Approximate values from a learned model for real and hypothetical materials (not simulated directly).

Task: estimate the ML-r2SCAN meta-GGA result for the (114) surface of Y16Sb7C24S (Imm2).
Answer: workfunction 3.3 eV